Machine-learning estimates, not calculations

ML-predicted r²SCAN+rVV10 run on Pm-3m TmIn3(110) on P4mm BaTiO3(110) (remark: this method failed a lab check: work of separation) finished: work of separation = 1.42 J/m2
ML-predicted r²SCAN+rVV10 run on tantalum(100) [Im3̄m]/pentaniobium trisilicide (110) [I4/mcm] finished: work of separation = 4.28 J/m2